Calculated results with some random noise added

| crystal | space group | case | functional | remark | result |
|---|---|---|---|---|---|
| zinc-blende InP | - | Ti in interstitial configuration [+4] | approximate r2SCAN | - | migration barrier (in all three dimensions) 1.94 eV |
| bulk 2H-WS2 | - | S-site Se with an adjacent S vacancy, q = 0 | approximate HSE06 | At the highest saddle the closed shell isn't the lowest electronic state; If the spin changes on the way, to 2 unpaired electrons, the barrier in r2SCAN could be as low as 3.18 eV; If the spin changes on the way, to 2 unpaired electrons, the barrier in HSE06 could be as low as 3.23 eV | long-range migration barrier (within the (0 0 1) plane) 3.61 eV |
| α-Al2O3 | - | In in interstitial configuration in the +1 charge state | approximate HSE06 | - | rate-limiting migration barrier (along [0 0 1]) 1.91 eV |
| TiO2 | P42/mnm | Au on interstitial sites, q = +3, rutile | approximate r2SCAN | The test that the top is a first-order saddle didn't settle | activation energy for migration (along [0 0 1]) 0.11 eV |
| orthorhombic Si2N2O | - | mobile interstitial Ga with charge +1 | approximate r2SCAN | - | hopping barrier for long-range diffusion (along [0 0 1]) 1.11 eV |